Within ML-HSE06, V<sub>5</sub>Se<sub>8</sub> (C2/m) is found to have an estimated band gap of 0.10 eV.